All results below come from a machine-learned surrogate that estimates what the named method would give; none is a calculation or measurement. Some random noise has been added.

Surrogate r2SCAN | La(001) on GaN(11-20) (wurtzite structure) with C at 1.00 monolayer coverage between them (remark: not checked against measurements) | relaxed work of separation (cost per unit area of detaching the film, with the impurity on the more favourable face) | 1.17 J/m²
Method: surrogate r2SCAN; property: segregation energy (final minus initial energy as the dopant leaves the semiconductor interior for the best interface site); structure: an interstitial Zn atom at the SiGe(001) face beneath a layer of Hf (remark: an idealized interface); value: -2.2 eV.
If surrogate HSE06 is used for bixbyite In2O3 with Cu at a site normally held by In sitting right next to Sb substituting for In (remark: all defects neutral), the resulting binding energy is 2.65 eV.
With surrogate HSE06, the pair binding energy for a complex of the Bi-on-Si substitution and one Pt atom in an interstitial position at nearest-neighbour separation in SiGe (F-43m) (remark: all defects neutral) is about 0.6 eV.
Question: For the defect in silicon made by adding F at an interstitial site to a monovacancy with two N substituted in its first shell, what is the interstitial detachment energy (cost of moving the added interstitial far from the cluster, all species neutral) in surrogate HSE06? Answer: about 2.70 eV.
The surrogate r2SCAN+rVV10 value of the relaxed separation work (lower of the values for leaving the impurity on the film or on the substrate) for the Al3Sc(111)/B-ended aluminium diboride-type HfB2(0001) boundary decorated with a sheet density of 6.3e14 N atoms per cm² (remark: this method has passed no lab check, and failed one on pairs that react) is about 2.6 J/m².
In the surrogate HSE06 description of a single Ru interstitial held at a vacant site bordered by three N in substitutional positions in germanium (remark: all defects neutral), the incremental interstitial binding energy is 1.1 eV.
